* NdYSc$_2$O$_6$ [Ibca], native Y interstitial: ML-r2SCAN with HSE06 band edges (remark: further charges may be stable; 4f levels left out) trap level E$_t$ − E$_v$ (+1/0) 4.65 eV